A fitted model's guesses for possibly hypothetical materials (not calculations):

formula	symmetry	method	result
Mg1 Mn1 O12 Ta4	C2, no. 5	ML-r2SCAN+U shifted to the HSE06 gap	lowest photon energy with direct absorption coefficient α_dir ≥ 10 μm⁻¹ 4.73 eV
Bi1 In4 Sb3	P4̄3m, no. 215	ML-r2SCAN+rVV10	elastic modulus (E) 54 GPa
C₁₆H₁₅FO₄	P1̄, no. 2	ML-r²SCAN	Frohlich constant for electrons 4.5
Cu1 Pt1 Ru4 Si2	P4̄m2, no. 115	ML-r²SCAN	N(EF) 0.79 per eV per atom